We used a machine-learned model to estimate what the named method would give for every value below; these are not calculations or measurements. Some random noise has been added.

Next is an overlayer of La(111) on HfC(001) (rock salt structure) with 7.0 O atoms per square nanometre at the buried interface (remark: this method has passed no lab check, and failed one on pairs that react), where estimated r²SCAN+rVV10 puts the relaxed separation work at about 1.7 J m⁻².
The estimated r²SCAN result for the separation energy per unit area (after relaxation, impurity kept on the side that minimizes the energy) of RuB2(210) (ruthenium diboride structure) covered first with P at an areal density of 12.8 nm^-2 and then with RuAl(110) (remark: not checked against measurements) is 1.86 J m⁻².
The estimated r²SCAN result for the relaxed separation energy per unit area of Au(111) in contact with VC(001) (rock salt structure) across an interface containing N at a dose of 1.1e15 cm^-2 (remark: not checked against measurements) is 0.4 J m⁻².
Q: What is the estimated HSE pair binding energy for neutral pair from neutral constituents (positive if bound) for a H–Mn defect pair (H_{i}–Mn_{Cu}) in cuprite (Cu2O)? A: about 2.1 eV.
We consider Cl on O's site next to interstitial Co in tetragonal SrTiO3 (I4/mcm), for which the estimated HSE binding energy (positive if they attract) (between neutral defects) is about -0.08 eV.
The estimated HSE value of the total binding energy (neutral cluster relative to all its separate neutral parts, positive if bound) for a single Mg4V defect in Ge is 4.1 eV.
System: an interstitial Nb atom at the interface that Si(110) forms with PdSi (remark: an idealized interface); functional: estimated r²SCAN; interface segregation energy (lowest-energy interface site minus semiconductor bulk site): -1.9 eV.
If estimated r²SCAN is used for Ir(111) bonded to OsO2(110) (rutile structure) with P at an areal density of 11.6 nm^-2 in between (remark: not checked against measurements), the resulting relaxed separation energy per unit area is 1.32 J m⁻².
With estimated HSE, the neutral binding energy (referenced to the two isolated neutral defects, positive if pairing is favoured) for a defect pair in single-layer WS2 with Sc occupying one W site next to a vacancy left by a missing W atom is 0.6 eV.
At the estimated HSE level, the binding energy E_b (> 0 is attractive) for neutral defects for an interstitial Sc atom adjacent to an interstitial O atom in Si is 0.92 eV.
The relaxed separation work (lower of the values for leaving the impurity on the film or on the substrate) for the Ag(001)/MgF2(110) (rutile structure) stack with 3.0e14 atoms/cm² of O between the layers (remark: not checked against measurements), according to estimated r²SCAN, is 0.8 J m⁻².
Estimated r²SCAN+rVV10 puts the separation energy per unit area (after relaxation, impurity kept on the side that minimizes the energy) for Cu(001) bonded to Ta-terminated TaB2(0001) (aluminium diboride structure) with Al at 13.6 atoms per nm² in between (remark: this method has passed no lab check, and failed one on pairs that react) at 3.77 J m⁻².
In the case of an overlayer of Ta(110) on Sc2O3(110) (bixbyite structure) with 4.4 atoms of B per square nanometre at the buried interface (remark: this method failed a lab check: a work of adhesion's change between two substrates), the separation energy per unit area (after relaxation, impurity kept on the side that minimizes the energy) from estimated r²SCAN+rVV10 is 1.9 J m⁻².
Using estimated HSE, we find that the binding energy Eb (neutral defects, energy cost of separating the pair) for Cd at a substitutional site paired with Mg at a substitutional site (Cd_Si–Mg_Si) in Si is 1.6 eV.
Next is In2O3(110) (bixbyite structure) coated with Rh(001), with O at an areal density of 3.4 nm^-2 at the boundary (remark: not checked against measurements), where estimated r²SCAN puts the interfacial work of separation (both surfaces relaxed, impurity retained by the one that binds it more strongly) at 1.0 J m⁻².
For reference, the estimated HSE binding energy (positive if they attract) (between neutral defects) for a complex of a Zr interstitial defect and a Nb interstitial defect (Zr_i–Nb_i) in GaP (gallium monophosphide) is 1.61 eV.
Method: estimated r²SCAN; property: interface segregation energy (referenced to the dopant inside the semiconductor, negative if the best interface site attracts it); structure: interstitial Mo placed at the Cd-on-Si(111) interface (remark: an idealized interface); value: -1.0 eV.
With exchange and correlation described by estimated r²SCAN, the separation energy per unit area (after relaxation, impurity kept on the side that minimizes the energy) for an interface holding an amount of S equivalent to 0.44 ML between NiAl(110) and LaScO3(100) (orthorhombic perovskite structure) (remark: not checked against measurements) is 0.6 J m⁻².
